Surrogate-model predictions

compound  theory  remark  W<sub>sep</sub> [J/m²]
CuAl<sub>2</sub> (101) (I4/mcm) on a TiAl (001) (P4/mmm) substrate  surrogate r2SCAN+rVV10  -  3.9
Pt<sub>5</sub>Se<sub>4</sub> (001) (P2<sub>1</sub>/c) on a Pb<sub>2</sub>O<sub>3</sub> (100) (P2<sub>1</sub>/c) substrate  surrogate r2SCAN+rVV10  this method failed a lab check: work of separation  0.6